According to ML-r2SCAN+rVV10 with HSE06 band edges, Pnma CaZrO3(001) on I-42d CuAlS2(110), fit 2 has a valence band lineup (CaZrO₃ measured from CuAlS₂) of -2.50 eV.
At the ML-r2SCAN+rVV10 with HSE06 band edges level, Ca₃SnO(100)/CaF₂(111) shows a valence band lineup (Ca₃SnO measured from CaF₂) of 7.04 eV.
At the ML-r2SCAN+rVV10 with HSE06 band edges level, CuInSe₂(101)/InAs(110) shows a valence band lineup (CuInSe₂ measured from InAs) of -0.14 eV.
According to ML-r2SCAN+rVV10 with HSE06 band edges, AlSb(110)/PbBrF(001), lattice match 2 has a valence band lineup (AlSb measured from PbBrF) of 2.67 eV.
At the ML-r2SCAN+rVV10 with HSE06 band edges level, Bi₂Te₂Se(0001)/NaMgAs(101) shows a valence band lineup (Bi₂Te₂Se measured from NaMgAs) of -0.86 eV.
According to ML-r2SCAN+rVV10 with HSE06 band edges, ferroelectric orthorhombic ZrO₂(100)/FeSe₂(001), lattice match 3 has a valence band lineup (ZrO₂ measured from FeSe₂) of -2.89 eV.
According to ML-r2SCAN+rVV10 with HSE06 band edges, Mg₂Si(111)/KHoS₂(101̄4) (remark: 4f levels left out) has a valence band lineup (Mg₂Si measured from KHoS₂) of 2.43 eV.
At the ML-r2SCAN+rVV10 with HSE06 band edges level, KBr(100)/NiO(100) shows a valence band lineup (KBr measured from NiO) of -1.46 eV.
At the ML-r2SCAN+rVV10 with HSE06 band edges level, Cu₂O(110)/GaAs(111)A, lattice match 3 shows a valence band lineup (Cu₂O measured from GaAs) of -0.63 eV.
At the ML-r2SCAN+rVV10 with HSE06 band edges level, AlInN₂(110) [wurtzite (10-10)]/MgTiO₃(101̄4), lattice match 3 shows a valence band lineup (AlInN₂ measured from MgTiO₃) of 2.29 eV.
According to ML-r2SCAN+rVV10 with HSE06 band edges, Sb₂Se₃(100)/c-BN(110) has a valence band lineup (Sb₂Se₃ measured from BN) of 1.94 eV.
At the ML-r2SCAN+rVV10 with HSE06 band edges level, Sr₃Sn₂O₇(100)/InGaN₂(010) [wurtzite (10-10)], lattice match 2 shows a valence band lineup (Sr₃Sn₂O₇ measured from InGaN₂) of -1.86 eV.
At the ML-r2SCAN+rVV10 with HSE06 band edges level, BaAu₂P₄(001)/Ge(100) shows a valence band lineup (BaAu₂P₄ measured from Ge) of -0.64 eV.
At the ML-r2SCAN+rVV10 with HSE06 band edges level, CaMg₂N₂(101̄1)/BiTaO₄(010) shows a valence band lineup (CaMg₂N₂ measured from BiTaO₄) of 2.33 eV.
At the ML-r2SCAN+rVV10 with HSE06 band edges level, Cu₂O(111)/GaS(0001) shows a valence band lineup (Cu₂O measured from GaS) of 1.07 eV.
At the ML-r2SCAN+rVV10 with HSE06 band edges level, CdTe(110)/Si(111), lattice match 4 shows a valence band lineup (CdTe measured from Si) of -0.66 eV.
According to ML-r2SCAN+rVV10 with HSE06 band edges, B₆P(101̄1)/MoSe₂(0001), lattice match 2 has a valence band lineup (B₆P measured from MoSe₂) of -1.62 eV.
According to ML-r2SCAN+rVV10 with HSE06 band edges, R-3m AgScO2(0001) on I4/mmm Ba2HfS4(001) has a valence band lineup (AgScO₂ measured from Ba₂HfS₄) of 0.56 eV.
According to ML-r2SCAN+rVV10 with HSE06 band edges, Fm-3m Li2S(110) on Pnma LaYO3(100) has a valence band lineup (Li₂S measured from LaYO₃) of 0.91 eV.
According to ML-r2SCAN+rVV10 with HSE06 band edges, ferroelectric orthorhombic HfO₂(100)/CuGaS₂(110) has a valence band lineup (HfO₂ measured from CuGaS₂) of -3.03 eV.
At the ML-r2SCAN+rVV10 with HSE06 band edges level, MgCN₂(112̄0)/GdScO₃(100) (remark: 4f levels left out) shows a valence band lineup (MgCN₂ measured from GdScO₃) of 0.79 eV.
At the ML-r2SCAN+rVV10 with HSE06 band edges level, SrSiO₃(111̄)/Ag₂GeS₃(100) shows a valence band lineup (SrSiO₃ measured from Ag₂GeS₃) of -2.45 eV.
At the ML-r2SCAN+rVV10 with HSE06 band edges level, MgGeAs₂(001)/SrSnO₃(010) shows a valence band lineup (MgGeAs₂ measured from SrSnO₃) of 2.77 eV.
According to ML-r2SCAN+rVV10 with HSE06 band edges, R-3c AlF3(10-14) on Pcca BiGaO3(001) has a valence band lineup (AlF₃ measured from BiGaO₃) of -4.22 eV.